Learned estimates of DFT results for known or invented materials.

At the ML-r²SCAN level, tetragonal ZnGdSbO (P4/nmm, no. 129) (remark: without LO-TO splitting) shows a highest optical phonon frequency at Γ of 436 cm-1.

At the ML-PBE0 level, ScAsO3 (Pnma) (remark: without LO-TO splitting) shows a highest optical phonon frequency at Γ of 713 cm-1.

At the ML-r2SCAN+U level, HfVSbO6 (C2/c) (remark: without LO-TO splitting) shows a highest optical phonon frequency at Γ of 760 cm-1.

At the ML-r2SCAN+rVV10 level, tetragonal SrMnAgP (strontium manganese silver phosphide) (P4/nmm, no. 129) (remark: without LO-TO splitting) shows a highest optical phonon frequency at Γ of 288 cm-1.

According to ML-r²SCAN, monoclinic NbCa2TeH2NO7 (C2/c, no. 15) (remark: without LO-TO splitting) has a highest optical phonon frequency at Γ of 3608 cm-1.

According to ML-r2SCANh, triclinic BaSc2Pb4O12 (P-1, no. 2) (remark: without LO-TO splitting) has a highest optical phonon frequency at Γ of 635 cm-1.

At the ML-r2SCAN+U level, Bi2ZnMnO6 (R3) (remark: without LO-TO splitting) shows a highest optical phonon frequency at Γ of 653 cm-1.

According to ML-r²SCAN, monoclinic Ga2Cu2Se3S (C2, no. 5) (remark: without LO-TO splitting) has a highest optical phonon frequency at Γ of 324 cm-1.

According to ML-r2SCAN+rVV10, hexagonal scandium monoiodide (P63/mmc, no. 194) (remark: without LO-TO splitting) has a highest optical phonon frequency at Γ of 216 cm-1.

According to ML-r²SCAN, double perovskite OsCuSr2O6 (remark: without LO-TO splitting) has a highest optical phonon frequency at Γ of 751 cm-1.

At the ML-r²SCAN level, orthorhombic Ca2NbWN5 (calcium niobium tungsten nitride) (Cmc21, no. 36) (remark: without LO-TO splitting) shows a highest optical phonon frequency at Γ of 959 cm-1.

At the ML-r2SCAN+rVV10 level, MgZnSe2 (P3m1) (remark: without LO-TO splitting) shows a highest optical phonon frequency at Γ of 303 cm-1.